Zr$_8$TaNi$_{11}$Sb$_2$Mo$_2$ (No. 1) was studied in ML-DFT (r2SCAN), where its elastic modulus c$_{12}$ equals 122 GPa.